Estimates, from a fitted model

# ML-estimated second-order elastic constant C11 [gigapascals]; ML-estimated highest phonon frequency [cm⁻¹]; ML-estimated thermal conductivity [W/(m K)]; ML-estimated volume per atom [Å³]; ML-estimated modulus of compression [GPa]
Zr0.8Mg0.2C0.91 400, 670, 21, 13.13, 192
LaGe4Sb12 95, 210, 2.9, 27.6, 53
Sc0.96Mo0.04 (space group P63/mmc, No. 194) 100, 240, 10, 24.4, 58
CaMgGe2O6 202, 880, 5.4, 11.73, 107
Co3In2(SiO4)3 254, 950, 3.9, 10.72, 165
Mg3B7IO13 262, 1300, 6.7, 9.88, 146
Ba3ClF5 86, 310, 2.5, 20.3, 53
Ca2O 80, 340, 78, 24.9, 41.1